About these data: all values are estimated by a machine-learned model of the named method and are neither calculated nor measured. Some random noise has been added.

Estimated HSE06 | interstitial S attached to the In4V complex in diamond-cubic germanium | trap binding energy (last interstitial only, all species neutral, positive if trapped) | about 4.0 eV
For Sn(Si)–Ruᵢ in zinc-blende SiGe (No. 216, an ordered alloy), the complex binding energy for neutral defects (positive = bound) at the estimated HSE06 level of theory is 0.2 eV.
With the estimated HSE06 functional, the pairing energy (neutral defects, energy released on pairing) for a Ge–Ti defect pair (Ge_Si–Ti_Si) in diamond cubic silicon works out to about 0.68 eV.
Based on estimated HSE06, the total binding energy (energy released on assembling the neutral cluster from isolated neutral defects) for the vacancy-dopant cluster SbB3V in silicon-I is estimated at about 3.6 eV.
Turning to a monovacancy with one Bi and one Al substituted in its first shell in diamond cubic Si (Fd-3m), the estimated HSE06 overall cluster binding energy (all species neutral, positive when more stable than the fully separated parts) amounts to about 3.13 eV.
